Properties predicted by machine learning (not simulated directly):

ML-r²SCAN+U predicts that Pb₁₅MoO₃₂ in P1, No. 1 has an elastic anisotropy index Aᵁ of 0.52.